ML-r²SCAN+U and HSE06 gives GaAlTiO5 (Cmc21) a high-frequency dielectric constant of 3.85.

ML-DFT-HSE06 gives Na3P5O14 (Pmm2) a high-frequency dielectric constant of 2.24.

ML-DFT-HSE06 gives CaGa2SiN4 (I-42m) a high-frequency dielectric constant of 4.91.

ML-DFT-HSE06 predicts that Ca3Ga2As4 (C2/c) has a high-frequency dielectric constant of 9.4.